Surrogate-model predictions

| Formula | Space group | System | Theory | Result |
|---|---|---|---|---|
| zinc-blende GaP | - | Li on the Ga site next to substitutional Te on the P sublattice | surrogate HSE06 | stabilization energy of the pair in Li_Ga(-2) + Te_P(+1) → Li_Ga–Te_P(-1) 1.2 eV |
| BN | F-43m | La(i) in charge state +3, zinc-blende | ML-estimated r2SCAN | migration energy 2.97 eV |